Calculated results with some random noise added

Compound; Case; Method; +2/+1 thermodynamic level below the CBM [eV]
monoclinic HfO2; nearest-neighbour configuration of a vacancy left by a missing O atom and one In atom in place of a host Hf atom; approximate HSE06; 5.81